LaInTe [No. 129]; ML-r2SCAN meta-GGA; resistivity ρ at 300 K 70 micro-ohm cm